Machine-learning estimates for real and hypothetical materials:

Crystal & Method & Remark & Real part of the refractive index at 633 nm \\
\hline
amorphous aluminum zirconium strontium oxide (Zr/(Al+Zr+Sr) = 0.26, Sr/(Al+Zr+Sr) = 0.18) & ML-r²SCAN with HSE06's shift & a learned potential made the glass; this method failed a lab check & 1.81 \\
amorphous tantalum scandium hafnium oxide (Sc/(Ta+Sc+Hf) = 0.23, Hf/(Ta+Sc+Hf) = 0.09) & ML-r²SCAN with HSE06's shift & a learned potential made the glass; this method failed a lab check & 2.11 \\
a-ZrAlCaON (31.2 at.% Zr, 7.6 at.% Al, 1.2 at.% Ca, 30 at.% O and 30 at.% N) & ML-r²SCAN with HSE06's shift & a learned potential made the glass; this method failed a lab check & 2.49 \\
a-AlSiTaGaON (19.8 at.% Al, 13.3 at.% Si, 6.1 at.% Ta, 1.2 at.% Ga, 32.2 at.% O and 27.4 at.% N) & ML-r²SCAN with HSE06's shift & a learned potential made the glass; this method failed a lab check & 1.96 \\